Machine-learning estimates, not calculations

When I-42d AgGaS2(101) on Pa-3 PtAs2(100) is calculated with surrogate r²SCAN+rVV10, the ideal work of separation is 0.9 J m⁻². We ran surrogate r²SCAN+rVV10 on Im-3m V (110) on a Pnma Ba3GeO (010) substrate (remark: this method failed a lab check: work of separation) and found that its ideal work of separation is 1.5 J m⁻². When Fm-3m Cu (110) on a P-4m2 InGaP2 (100) [zincblende (110)] substrate is calculated with surrogate r²SCAN+rVV10 (remark: this method failed a lab check: work of separation), the ideal work of separation is 1.8 J m⁻². When Fm-3m ScSe (100) on a Fm-3m CoSi2 (110) substrate is calculated with surrogate r²SCAN+rVV10, the ideal work of separation is 2.1 J m⁻².